{"compound": "Nb4RuSe8", "space_group": "C2/m", "method": "ML-r²SCAN", "absolute spin polarisation at the Fermi level [%]": 1}